Surrogate-model predictions

formula; symmetry; system; functional; result
monoclinic hafnium(IV) oxide; P2_1/c, monoclinic; Ti–Se complex (Ti_Hf–Se_O); ML-predicted HSE; binding energy Eb (isolated defects minus complex) for Se_O^0 + Ti_Hf^- → (Se_O–Ti_Hf)^- 0.66 eV
4H-carborundum; -; Ru–C complex (Ru_C–C_Si); ML-HSE; binding energy Eb (isolated defects minus complex) for neutral defects 2.33 eV